Estimated by a model fitted to DFT

According to ML-estimated r2SCAN, Fe migration by the vacancy mechanism in Sc2O3 in Ia-3 (bixbyite, on Sc's site, paired with a vacancy of Sc, charge -3) has a migration barrier of 2.37 eV. At the surrogate r2SCAN level, Ar migration by the interstitial mechanism in HfZrO4 in Pc (ordered ferroelectric, charge 0) shows a migration barrier of 1.57 eV.